# Approximate values from a learned model for real and hypothetical materials (not first-principles results)

Calculations on calcium vacancy (Vac_Ca) diffusion in CaO₆V₂ in C222, #21 (ion charge: 2, path: the easiest) with ML-r²SCAN on a learned potential's paths yield an E_mig of 1.68 eV. Calculations on the Cd (0001)–ML MoSSe (Se side down) interface with ML-r²SCAN+rVV10 yield an unrelaxed work of adhesion of 0.46 J/m2. Calculations on amorphous Si₂₅La₈.₆B₅.₅O₄₀.₉N₂₀.₁ with ML-r2SCAN (remark: a learned potential made the glass) yield a total dielectric constant (electronic + ionic) of 9.9. With ML-r²SCAN+rVV10, we obtain for Ag₃As₂CrNa₆S₁₂ in P6̄m2, #187 (remark: without LO-TO splitting) an ω_max(Γ) of 422 cm⁻¹. With ML-r2SCAN, we obtain for Ga₂NiTe₄ in I4̄, #82 (temperature: 300) an isotopically pure average lattice thermal conductivity at 300 K (r2SCAN, BTE) of 4.7 W/(m·K). With ML-HSE06, we obtain for amorphous Te-Sb-Si (12 at.% Sb and 10 at.% Si, balance Te) (remark: a learned potential made the glass) a predicted electronic gap not counting tail states of 1.27 eV. With ML-r²SCAN with hybrid band edges, we obtain for InSb covered by a-Be₀.₈Ca₀.₂O (remark: a learned potential made the glass; this method failed a lab check) a conduction band discontinuity (barrier for electrons) of 4.02 eV. With ML-r2SCAN, we obtain for nickel in gold at 500 K a free energy change per solute atom on segregation from the bulk to grain boundaries of -0.16 eV. Calculations on AlCdF₆Li in Pnma, #62 with ML-G0W0 with spin-orbit coupling yield a predicted band gap of 9.85 eV. Calculations on TeTaAlOxNy glass (Te:Ta:Al = 51:36:13, O:N = 60:40) with an ML model of a learned potential yield a ρ of 5.67 g/cc. Calculations on the Al₂₆As₂₆TeZn(110) surface in F4̄3m, #216 with ML-RPBE yield a RPBE-calculated hydrogen adsorption energy ΔE_H* of 0.57 eV. With ML-r2SCAN, we obtain for the (201) surface of MoNi12Ge3 in P4/mmm an E_vac − E_F of 4.88 eV. With ML-r²SCAN+U, we obtain for the CoCsO(100) surface in Pnma, #62 a surface energy γ of 0.22 J/m2. Calculations on an oxygen substitutional on chlorine in Cl₃CsHg in P3₂, #145 with an ML model of the study of a defect (r²SCAN+rVV10, against HSE06's band edges) (remark: further charges may be stable) yield a defect formation energy at mid-gap under the most favorable growth conditions of 1.77 eV. Calculations on La₁₄O₃₀SrZn₈ in R3m, #160 with ML-r²SCAN+rVV10 yield a bulk modulus B of 124 GPa. With ML-r2SCAN, we obtain for Cu₂Ir₃P₆S₄ in Pc, #7 a hole effective mass of 1.22 m₀. With ML-r²SCAN+rVV10, we obtain for a stack of two ZnSO₃(H₂O) monolayers (remark: this method failed a lab check) a work of separation of 0.365 J/m2. With ML-r2SCAN, we obtain for Zn3In6Ga4Cu2C8N12 in P21/c a predicted band gap of 0.47 eV. Calculations on AlCa₂Ge₄Sc₃ in P4̄m2, #115 with ML-r2SCAN yield an E_f of -0.70 eV/atom. With ML-r2SCAN, we obtain for As₂Ba₆Sb in P2₁/c, #14 a predicted band gap of 0.00 eV. With ML-r2SCAN, we obtain for amorphous SiO2/HfO2 with an oxide layer of 50% Po and 50% Y (remark: a learned potential made the glass; this method failed a lab check; the HfO2 is largely crystalline) a threshold voltage shift ΔV_th of -0.736 V. With ML-r²SCAN+rVV10, we obtain for cubic NiAl (111) on a cubic BaSnO₃ (100) substrate (remark: this method failed a lab check) a work of separation of 2.71 J/m2. Calculations on Cu₄PS₄Se₄V in Pmm2, #25 with ML-r2SCAN (remark: without LO-TO splitting) yield an ω_max(Γ) of 500 cm⁻¹. With ML-r²SCAN with HSE06 band edges, we obtain for a nickel substitutional on copper in BaCu₆Ge₂S₈ in Pbcm, #57 (Δμ at the growth limit of lowest defect ΔH_f) (remark: further charges may be stable) a defect formation energy at mid-gap of 0.62 eV.